Estimates for ideal, clean interfaces

MgTe2O5(001) (Pbcn) with a scandium dodecaboride (110) (Fm-3m) overlayer was studied in estimated r2SCAN+rVV10 (remark: this method failed a lab check: work of separation), where its work of separation equals 1.49 J/m^2.
Within estimated r2SCAN+rVV10, Cr5B3(001) (I4/mcm) with a scandium dodecaboride (100) (Fm-3m) overlayer is found to have a work of separation of 6.18 J/m^2.
Within estimated r2SCAN+rVV10, C2/c Pd5B2(100) on Fm-3m YB12(110) is found to have a work of separation of 3.05 J/m^2.
copper(111) (Fm-3m) with a PmPo(100) (Fm-3m) overlayer was studied in estimated r2SCAN+rVV10, where its work of separation equals 1.84 J/m^2.
Within estimated r2SCAN+rVV10, Fd-3m ScNi2(110) on P4132 Mo3Al2C(110) is found to have a work of separation of 4.67 J/m^2.
Within estimated r2SCAN+rVV10, Ag2GeS3(010) (Cmc2_1) with a cesium auride (110) (Pm-3m) overlayer is found to have a work of separation of 0.68 J/m^2.
Pmmn Cu3Ge(001) on Pnma MoGe2(100) was studied in estimated r2SCAN+rVV10, where its work of separation equals 2.42 J/m^2.
HfGeTe4(010) (Cmc2_1) with a scandium monogermanide (010) (Cmcm) overlayer was studied in estimated r2SCAN+rVV10 (remark: this method failed a lab check: work of separation), where its work of separation equals 0.89 J/m^2.
Within estimated r2SCAN+rVV10, thallium chloride (110) (Pm-3m) with a ZrW2(111) (Fd-3m) overlayer (remark: this method failed a lab check: work of separation) is found to have a work of separation of 1.58 J/m^2.
vanadium(110) (Im-3m) with a Ti2GaC(0001) (P6_3/mmc) overlayer was studied in estimated r2SCAN+rVV10, where its work of separation equals 4.74 J/m^2.
P-6m2 ZrTe(10-10) on R-3m CuRhO2(01-12) was studied in estimated r2SCAN+rVV10 (remark: this method failed a lab check: work of separation), where its work of separation equals 0.82 J/m^2.
strontium hydride (100) (Pnma) with a copper(100) (Fm-3m) overlayer was studied in estimated r2SCAN+rVV10 (remark: this method failed a lab check: work of separation), where its work of separation equals 1.51 J/m^2.
PtTe(0001) (R-3m) with a ZrW2(111) (Fd-3m) overlayer was studied in estimated r2SCAN+rVV10, where its work of separation equals 2.67 J/m^2.
platinum manganese (001) (P4/mmm) with a rhenium(10-10) (P6_3/mmc) overlayer was studied in estimated r2SCAN+rVV10, where its work of separation equals 4.61 J/m^2.
nickel monoaluminide (110) (Pm-3m) with a LuPd(110) (Pm-3m) overlayer was studied in estimated r2SCAN+rVV10, where its work of separation equals 2.86 J/m^2.
the molybdenum dioxide (−101) (tugarinovite type)–Al3Sc(111) interface was studied in estimated r2SCAN+rVV10 (remark: this method has passed no lab check, and failed one on pairs that react), where its work of separation equals 2.58 J/m^2.
I4/mcm Nb5Ge3(110) on Fd-3m C(110) was studied in estimated r2SCAN+rVV10 (remark: this method failed a lab check: work of separation), where its work of separation equals 5.23 J/m^2.
magnesium telluride (10-10) (P6_3mc) with a barium chloride (001) (Pnma) overlayer was studied in estimated r2SCAN+rVV10, where its work of separation equals 0.81 J/m^2.
Within estimated r2SCAN+rVV10, HgCdTe2(001) (P-4m2) [zincblende (100)] with an InGaSb2(001) (P-4m2) [zincblende (100)] overlayer is found to have a work of separation of 0.62 J/m^2.
LaAsTe(101) (Pnma) with a SrHg(100) (Pm-3m) overlayer was studied in estimated r2SCAN+rVV10 (remark: this method failed a lab check: work of separation), where its work of separation equals 1.1 J/m^2.
Fm-3m TiC(100) on Imma Zn2SnO4(001) [spinel (100)] was studied in estimated r2SCAN+rVV10 (remark: this method failed a lab check: work of separation), where its work of separation equals 2.49 J/m^2.
niobium-tin(110) (Pm-3n) with a TiIr3(110) (Pm-3m) overlayer was studied in estimated r2SCAN+rVV10, where its work of separation equals 5.97 J/m^2.
Within estimated r2SCAN+rVV10, cadmium(10-11) (P6_3/mmc) with a LaRu2(100) (Fd-3m) overlayer is found to have a work of separation of 2.39 J/m^2.
carbon(110) (Fd-3m) with a silver pertechnetate (001) (I4_1/a) overlayer was studied in estimated r2SCAN+rVV10, where its work of separation equals 2.12 J/m^2.